Machine-learning estimates, not calculations

tetragonal ZnP2(001) covered by hexagonal Nb5N6(10-10); surrogate r²SCAN+rVV10 (remark: this method failed a lab check: work of separation); work of separation 1.92 J/m²
cubic Al(111) covered by cubic Ag(100); surrogate r²SCAN+rVV10; work of separation 2.01 J/m²
tetragonal Bi2O2Se(112) covered by tetragonal SrCu2O2(100); surrogate r²SCAN+rVV10; work of separation 0.96 J/m²
cubic Nb3Au(111) covered by orthorhombic Cu2SnTe3(101); surrogate r²SCAN+rVV10; work of separation 2.87 J/m²
orthorhombic GdGaO3(100) covered by monoclinic As2Te3(100); surrogate r²SCAN+rVV10; work of separation 0.27 J/m²
hexagonal BaAg5(11-21) covered by monoclinic Ta6S(10-1); surrogate r²SCAN+rVV10; work of separation 1.99 J/m²
hexagonal Ni3N(0001) covered by hexagonal Sc5Ge3(0001); surrogate r²SCAN+rVV10; work of separation 3.95 J/m²
P21/m ZrSe3(101) on P21/c SrNb2O6(010); surrogate r²SCAN+rVV10; work of separation 0.78 J/m²
Im-3m Nb(110) on Pm-3m ScRh3(111); surrogate r²SCAN+rVV10; work of separation 4.71 J/m²
hexagonal LiNbO2(0001) covered by orthorhombic BiTaO4(010); surrogate r²SCAN+rVV10; work of separation 1.41 J/m²
cubic SnTe(110) covered by rhombohedral KYS2(10-14); surrogate r²SCAN+rVV10; work of separation 0.47 J/m²
cubic HoS(100) covered by tetragonal WSi2(110); surrogate r²SCAN+rVV10; work of separation 1.93 J/m²
cubic Nb3Te(110) covered by hexagonal Tm(0001); surrogate r²SCAN+rVV10; work of separation 3.3 J/m²
hexagonal InN(0001)B covered by rhombohedral BaNiF6(11-20); surrogate r²SCAN+rVV10; work of separation 1.66 J/m²
cubic RbI(100) covered by cubic LuS(100); surrogate r²SCAN+rVV10 (remark: this method failed a lab check: work of separation); work of separation 0.34 J/m²
cubic PdAs2(111) covered by hexagonal Mg(0001); surrogate r²SCAN+rVV10; work of separation 2 J/m²
cubic KZnF3(100) covered by cubic CuAu3(111); surrogate r²SCAN+rVV10 (remark: this method failed a lab check: work of separation); work of separation 0.73 J/m²
orthorhombic Ag2BaSnS4(010) covered by orthorhombic Ba2ZnBi2(110); surrogate r²SCAN+rVV10; work of separation 0.6 J/m²
Fm-3m CoSi2(110) on I-4 Ni3P(110); surrogate r²SCAN+rVV10; work of separation 3.11 J/m²
rhombohedral NaLuS2(10-14) covered by cubic Cu3Au(100); surrogate r²SCAN+rVV10 (remark: this method failed a lab check: work of separation); work of separation 1.17 J/m²
cubic BaSnO3(110) covered by cubic Ti3InN(100); surrogate r²SCAN+rVV10 (remark: this method failed a lab check: work of separation); work of separation 3.42 J/m²
orthorhombic TlF(100) covered by orthorhombic BiGaO3(100); surrogate r²SCAN+rVV10; work of separation 0.34 J/m²
orthorhombic TaB(010) covered by cubic TaIr3(110); surrogate r²SCAN+rVV10; work of separation 5.7 J/m²
Ni(111)/FeB-type TiSi(110); surrogate r²SCAN+rVV10 (remark: this method has passed no lab check, and failed one on pairs that react); work of separation 3.87 J/m²
cubic TiN(100) covered by tetragonal Sn(100); surrogate r²SCAN+rVV10; work of separation 0.98 J/m²
Re(0001)/C(001) (diamond type); surrogate r²SCAN+rVV10 (remark: this method failed its lab check); work of separation 4.53 J/m²
cubic LiTl(100) covered by orthorhombic PtSi(101); surrogate r²SCAN+rVV10; work of separation 2.26 J/m²
rhombohedral RbSmS2(10-11) covered by cubic LaMg(100); surrogate r²SCAN+rVV10 (remark: this method failed a lab check: work of separation); work of separation 1.06 J/m²
orthorhombic ZrO2(110) covered by tetragonal Nb5Ge3(110); surrogate r²SCAN+rVV10 (remark: this method failed a lab check: work of separation); work of separation 2.21 J/m²
cubic ScRh3(110) covered by orthorhombic SrSn(111); surrogate r²SCAN+rVV10; work of separation 2.87 J/m²
orthorhombic YGe(010) covered by rhombohedral PdCoO2(0001); surrogate r²SCAN+rVV10; work of separation 4.77 J/m²
rhombohedral Sr2NI(10-14) covered by hexagonal YbSi2(11-20); surrogate r²SCAN+rVV10 (remark: this method failed a lab check: work of separation); work of separation 0.79 J/m²